Lu2In6S5N14 (space group Cm) was studied in ML-r2SCAN, where its mean lattice thermal conductivity with one isotope of each element at 300 K by the Boltzmann equation in r2SCAN equals 3.7 W/(m K).

PtSb(10-10) deposited on PdSe2(001) was studied in ML-r2SCAN+rVV10 with HSE06 band edges (remark: this method failed a lab check), where its electron barrier equals 0.33 eV.

Within ML-HSE06, the point defect Va_Pt in PtGe3P2 (space group P1) (remark: further charges may be stable) is found to have a transition level above valence band (0/-1) of 0.30 eV.

Hf3CuMoO10 (space group Pc) was studied in ML-r2SCAN, where its hole mass equals 10.3 m_e.

W at infinite dilution in Au (gold) (space group Fm-3m) was studied in ML-r2SCAN, where its heat of solution from its element equals 2.44 eV.

Within ML-r2SCAN+rVV10, Si25.9Ta9.1O45.5N19.5 glass (remark: a learned potential made the glass) is found to have a Young's modulus of 108 GPa.

the VSe2–single-layer MoS2 interface was studied in ML-r2SCAN+rVV10 with HSE06 band edges (remark: this method failed a lab check), where its electron barrier equals 0.99 eV.

Within ML-r2SCAN+rVV10, K2ZnSnSe4 (space group I-42m) is found to have a formation energy of -1.01 eV per atom.

Within ML-r2SCAN, the point defect Va_Bi^× in Ho5Tl2Bi2 (space group Cmce) (Bi-rich) is found to have a formation energy of 3.75 eV.

The (001) surface of ErRu2Si2 (space group I4/mmm) was studied in ML-r2SCAN, where its surface energy equals 1.67 J/m².

NiBi2 on SiGe(110) was studied in ML-r2SCAN with HSE06 band edges (remark: this method failed a lab check), where its electron barrier equals 0.75 eV.

Within ML-r2SCAN+rVV10 with HSE06 band edges, the Ta2Se–single-layer MoSSe (Se side down) interface (remark: this method failed a lab check) is found to have an electron barrier of 0.41 eV.

YZrMnNi3(01-15) surface (space group R3m) was studied in an ML model of the study of adsorption in HSE06 (starting from r2SCAN's structures), where its adsorption energy of H by HSE06 equals -1.02 eV.

Within ML-RPBE, NiSn2(110) surface (space group I4/mcm) is found to have an adsorption energy of OOH by RPBE of 3.74 eV.

Within ML-r2SCAN+rVV10, Cs2Sr8LaYAs8 (space group C2/c) is found to have a bulk modulus of 30.2 GPa.

Al2O3 with a crystalline NbTc metal gate was studied in ML-r2SCAN (remark: a learned potential made the glass; this method failed a lab check), where its effective work function equals 4.18 eV.

Within ML-HSE06, Ba3ZnN2I2 (space group Cm) is found to have a predicted band gap of 2.45 eV.

Within ML-r2SCAN, Se-S-Ge glass (28 at.% S and 13 at.% Ge, balance Se) (remark: a learned potential made the glass) is found to have a static dielectric constant of 6.69.

Tc in Cu at 800 K was studied in ML-r2SCAN, where its free energy of segregation to grain boundaries equals -0.29 eV.

EuMg5Sb4 (space group P-3m1) was studied in ML-r2SCAN+rVV10, where its formation energy equals -0.71 eV per atom.

Within ML-HSE06+SOC, the GaSb0.8125P0.1875/GaSb heterojunction on InAs(110) (remark: this method failed a lab check) is found to have a hole barrier from the first layer into the second of -0.09 eV.

Within ML-r2SCAN, ZrAl3 on GaN(0001) is found to have an interface energy of -0.13 J/m².

Within ML-r2SCAN+rVV10 with HSE06 band edges, Cu3Au(111) on BeO(10−10) (wurtzite structure) is found to have an electron barrier of 5.48 eV.

Rb3Ag2I4 (space group P-3m1) was studied in ML-r2SCAN, quasi-harmonic to first order, where its mean linear thermal expansion at 300 K by r2SCAN equals 33.1 10⁻⁶/K.